orthorhombic O₄SnTi (#65), Zn-for-Ti substitution
functional: an ML model of the study of a defect (r2SCAN, against HSE06's band edges, with one trapped carrier's self-interaction removed)
remark: further charges may be stable
defect formation energy at mid-gap under the most favorable growth conditions: 1.73 eV

Al (111)/LiGaO₂ (010)
functional: ML-r2SCAN+rVV10 with HSE06 band edges
electron barrier height: 0.85 eV

amorphous Ta21N27H35C17 at 2.297 g/cm³
functional: ML-r2SCAN+rVV10
remark: a learned potential made the glass
formation energy E_f: -0.57 eV atom⁻¹

rhombohedral GaH₃O₃ (#148)
functional: ML-DFT-r2SCAN
average electron effective mass: 0.40 mₑ